Surrogate-model predictions for real and hypothetical materials (not simulated directly).

ML-r²SCAN+rVV10 gives a-Sc0.95Hf0.05O1.525 (remark: a learned potential made the glass) a Young's modulus of 140 GPa.